Surrogate-model predictions

Within ML-r²SCAN+rVV10, SrZnO<sub>2</sub>(001) on an Ag<sub>2</sub>SiS<sub>3</sub>(10-1) substrate is found to have an ideal work of separation of 0.96 J/m².

Ti(0001) on a Mg<sub>4</sub>Ta<sub>2</sub>O<sub>9</sub>(0001) substrate was studied in ML-r²SCAN+rVV10 (remark: this method failed a lab check: work of separation), where its ideal work of separation equals 2.26 J/m².

HoTe(100) on a TmAu(100) substrate was studied in ML-r²SCAN+rVV10, where its ideal work of separation equals 1.68 J/m².

Within ML-r²SCAN+rVV10, Sn(101) on a NiBr<sub>2</sub>(0001) substrate (remark: this method failed a lab check: work of separation) is found to have an ideal work of separation of 0.33 J/m².

I4/mmm NbGa3(001) on Fd-3m C(100) was studied in ML-r²SCAN+rVV10 (remark: this method failed a lab check: work of separation), where its ideal work of separation equals 4.91 J/m².

Rb<sub>2</sub>S(110) on an InGaSb<sub>2</sub>(100) [zincblende (110)] substrate was studied in ML-r²SCAN+rVV10, where its ideal work of separation equals 0.55 J/m².

Bi(0001) on top of Nb<sub>2</sub>O<sub>5</sub>(110) was studied in ML-r²SCAN+rVV10 (remark: this method failed a lab check: a work of adhesion's change between two substrates), where its ideal work of separation equals 0.4 J/m².

Within ML-r²SCAN+rVV10, Ba<sub>3</sub>SnO(100) on a NbP(001) substrate is found to have an ideal work of separation of 2.1 J/m².

Fm-3m YB12(110) on Cmcm HfSi2(010) was studied in ML-r²SCAN+rVV10, where its ideal work of separation equals 3.52 J/m².

Fm-3m Ca(111) on Cmcm BaZnOS(110) was studied in ML-r²SCAN+rVV10 (remark: this method failed a lab check: work of separation), where its ideal work of separation equals 1.94 J/m².

Within ML-r²SCAN+rVV10, ThP(100) on a CuS<sub>2</sub>(100) substrate is found to have an ideal work of separation of 1.89 J/m².

LaZn(111) on an YNiBi(100) substrate was studied in ML-r²SCAN+rVV10 (remark: this method failed a lab check: work of separation), where its ideal work of separation equals 1.91 J/m².

Ta<sub>2</sub>N(0001) on an In(101) substrate was studied in ML-r²SCAN+rVV10, where its ideal work of separation equals 3.08 J/m².

I-42d AgGaTe2(101) on Fm-3m Li2Te(110) was studied in ML-r²SCAN+rVV10, where its ideal work of separation equals 0.33 J/m².

NbSe<sub>2</sub>(0001) on a MgV<sub>2</sub>O<sub>6</sub>(001) substrate was studied in ML-r²SCAN+rVV10 (remark: this method failed a lab check: work of separation), where its ideal work of separation equals 0.28 J/m².

Within ML-r²SCAN+rVV10, Nb<sub>2</sub>B<sub>3</sub>(111) on an Yb(111) substrate is found to have an ideal work of separation of 2.43 J/m².

Within ML-r²SCAN+rVV10, Pd(111) on top of N-terminated Ta<sub>2</sub>N(11−21) (remark: this method has passed no lab check, and failed one on pairs that react) is found to have an ideal work of separation of 3.01 J/m².

Cmcm Pd3Te2(110) on I4/mmm Bi2O2Te(101) was studied in ML-r²SCAN+rVV10 (remark: this method failed a lab check: work of separation), where its ideal work of separation equals 0.92 J/m².

Zn(0001) on top of polar orthorhombic hafnia-structured ZrO<sub>2</sub>(210) was studied in ML-r²SCAN+rVV10 (remark: this method failed a lab check: a work of adhesion's change between two substrates), where its ideal work of separation equals 0.84 J/m².

BN(0001) (P6₃/mmc) grown on Tl₂PtCl₆(111) (Fm3̄m) was studied in ML-r²SCAN+rVV10, where its ideal work of separation equals 0.3 J/m².

Within ML-r²SCAN+rVV10, Mg<sub>3</sub>NF<sub>3</sub>(100) on a BiSe<sub>2</sub>(100) substrate is found to have an ideal work of separation of 0.61 J/m².

Within ML-r²SCAN+rVV10, SrPd<sub>2</sub>(100) on a Ca<sub>3</sub>WO<sub>6</sub>(010) substrate (remark: this method failed a lab check: work of separation) is found to have an ideal work of separation of 1.33 J/m².

Within ML-r²SCAN+rVV10, CoSn<sub>2</sub>(100) on a Co<sub>2</sub>FeAl(110) substrate is found to have an ideal work of separation of 2.3 J/m².

Ni<sub>3</sub>N(10-11) on a Ho(10-10) substrate was studied in ML-r²SCAN+rVV10, where its ideal work of separation equals 4.19 J/m².

Ni<sub>3</sub>B(010) on a Ca<sub>2</sub>SnO<sub>4</sub>(111) substrate was studied in ML-r²SCAN+rVV10 (remark: this method failed a lab check: work of separation), where its ideal work of separation equals 1.8 J/m².

Within ML-r²SCAN+rVV10, ZrS(001) on a Nb<sub>3</sub>B<sub>4</sub>(001) substrate is found to have an ideal work of separation of 2.41 J/m².

Within ML-r²SCAN+rVV10, Pt<sub>2</sub>Te<sub>3</sub>(0001) on a Cs<sub>2</sub>S<sub>3</sub>(110) substrate (remark: this method failed a lab check: work of separation) is found to have an ideal work of separation of 0.24 J/m².

Within ML-r²SCAN+rVV10, Al(100) on a PtGe<sub>2</sub>(010) substrate is found to have an ideal work of separation of 2.28 J/m².

RuO<sub>2</sub>(110) on a TiB(001) substrate was studied in ML-r²SCAN+rVV10, where its ideal work of separation equals 6.44 J/m².

P63/mmc Zr(10-10) on Pnma PtSi(101) was studied in ML-r²SCAN+rVV10, where its ideal work of separation equals 4.17 J/m².

I4/mmm Rb2HgO2(001) on P42/nmc HfO2(001) was studied in ML-r²SCAN+rVV10, where its ideal work of separation equals 0.29 J/m².

PbS(110) on a RbErO<sub>2</sub>(10-14) substrate was studied in ML-r²SCAN+rVV10, where its ideal work of separation equals 0.63 J/m².